| Formula | Space group | System | Method | Remark | Result |
|---|---|---|---|---|---|
| DyFe5Si4Ir3 | Pnna, #52 | - | ML-DFT (r2SCAN) | - | G 82 GPa |
| Ba3Sc4Ni3H12O6 | R-3c | (0001) surface | ML-DFT (r2SCAN) | - | surface energy γ 0.53 J m-2 |
| Ti6Na2Cs6Te3S19 | P-1, #2 | - | ML-r2SCAN and r2SCAN+rVV10 | - | static k value 9.6 |
| IrRuLaCs3O9 | P6_3mc, #186 | - | ML-DFT (r2SCAN) | - | effective hole mass 10.4 m0 |
| Al24.9Si17.3O29.5N28.3 glass | - | - | ML-DFT (r2SCAN) | a learned potential made the glass | zero-frequency dielectric constant 8.6 |
| MnLiRb2H6 | Fm-3m, #225 | - | ML-hybrid DFT (HSE06) | - | estimated E_g 2.05 eV |
| MnLaO4 | I4_1/amd, #141 | - | ML-hybrid DFT (HSE06) | - | ε_inf 3.91 |
| cubic GaN(110) grown on trirutile MgSb2O6(001), lattice match 2 | - | - | ML-r2SCAN+rVV10 | this method failed a lab check | ideal work of separation 2.28 J m-2 |